# Values estimated by a neural network for real and hypothetical materials (not calculations)

| Formula | Symmetry | Theory | Result |
|---|---|---|---|
| RbKHgO2 | I4mm | ML-r²SCAN | optical dielectric constant 3.02 |
| Sc3CoO6 | Cmc21 | ML-r2SCAN+U and HSE06 | optical dielectric constant 4.58 |
| LaBa2H7 | P41212 | ML-r²SCAN | optical dielectric constant 4.85 |
| Li2Hf3O7 | P21/m | ML-HSE | optical dielectric constant 3.61 |
| tugtupite (Na4BeAlSi4O12Cl) | - | ML-r²SCAN | optical dielectric constant 2.26 |
| Sc3Ga2Co5F30 | R-3 | ML-r2SCAN+U and HSE06 | optical dielectric constant 2.42 |
| SrSi7P10 | P1 | ML-r²SCAN | optical dielectric constant 10.0 |
| Ca2ScInO5 | C2/m | ML-HSE | optical dielectric constant 3.67 |
| TaNbO2I4 | P1 | ML-r²SCAN | clamped-ion permittivity ε_∞ computed with the r2SCAN functional 6.60 |
| InPuS3 | P-31m | ML-r²SCAN | clamped-ion permittivity ε_∞ computed with the r2SCAN functional 8.2 |
| KMoF6 | R3m | ML-r2SCAN+U and HSE06 | optical dielectric constant 2.11 |
| KZnRhF6 | Imma | ML-HSE | optical dielectric constant 2.37 |
| ScTiRuO6 | P-31c | ML-HSE | optical dielectric constant 6.28 |
| MgGa2Te4 | I-4 | ML-HSEsol | optical dielectric constant 7.46 |
| sodium metavanadate | Pbcm | ML-r²SCAN | clamped-ion permittivity ε_∞ computed with the r2SCAN functional 3.21 |
| yttrium niobate | I41/amd | ML-r²SCAN | clamped-ion permittivity ε_∞ computed with the r2SCAN functional 3.79 |
| KH3Te2O6 | P21/c | ML-HSE | optical dielectric constant 3.11 |
| Cs8Rb4La4Br3Cl21 | Fm-3m | ML-HSE | optical dielectric constant 2.45 |
| ZrFe2Te3O14 | P1 | ML-HSE06, on the structure from r2SCAN+U | optical dielectric constant 4.21 |
| Ag2CdTiS4 | I-4 | ML-r²SCAN | clamped-ion permittivity ε_∞ computed with the r2SCAN functional 7.27 |
| AgIn5S8 | P-4 | ML-r²SCAN | clamped-ion permittivity ε_∞ computed with the r2SCAN functional 5.94 |
| Ba3Zr2TiO9 | P-3m1 | ML-HSE | optical dielectric constant 4.56 |
| Ba3AlInCu2PtO10 | P21 | ML-r2SCAN and HSE06 | optical dielectric constant 4.00 |
| SeS | Fddd | ML-r2SCAN+U+rVV10 and PBEsol+U | optical dielectric constant 6.15 |